Machine-learning estimates, not calculations

Compound, Method, Remark, Result
F-43m BAs(111)B on P63mc ZnO(0001)B, ML-r²SCAN+rVV10, -, separation work 2.6 J/m²
platinum(001)/molybdenum disilicide (001) interface, ML-r²SCAN+rVV10, "this method has passed no lab check, and failed one on pairs that react", ideal work of separation (W_sep) 5.25 J/m²
I4/mmm Li2CN2(101) on R3c ZnSnO3(11-20), ML-r²SCAN+rVV10, -, separation work 0.97 J/m²
β-BaB2O4(11-20)/rhombohedral RbHoS2(0001) interface, ML-r²SCAN+rVV10, -, separation work 0.68 J/m²
trigonal tantalum hemicarbide (01-11)/cubic iridium(111) interface, ML-r²SCAN+rVV10, -, separation work 5.01 J/m²
α2-Ti3Al(20-21)/fcc rhodium(100) interface, ML-r²SCAN+rVV10, -, separation work 6.26 J/m²
P4/mmm FeNi(100) on Cmcm BaPd(111), ML-r²SCAN+rVV10, -, separation work 2.27 J/m²
cubic Cu3Au(100)/orthorhombic Y3TaO7(010) interface, ML-r²SCAN+rVV10, this method failed a lab check: work of separation, separation work 1.03 J/m²
cubic gallium phosphide (111)A/trigonal MgBe2N2(0001) interface, ML-r²SCAN+rVV10, -, separation work 0.51 J/m²
Bi(0001) on Ca-ended CaTiO3(010) (orthorhombic perovskite structure), ML-r²SCAN+rVV10, this method failed a lab check: a work of adhesion's change between two substrates, ideal work of separation (W_sep) 0.39 J/m²
cubic ZrIr3(100)/α-Pt2Si(100) interface, ML-r²SCAN+rVV10, -, separation work 4.13 J/m²
tetragonal bismuth oxychloride (001)/monoclinic PbTi3O7(001) interface, ML-r²SCAN+rVV10, -, separation work 0.29 J/m²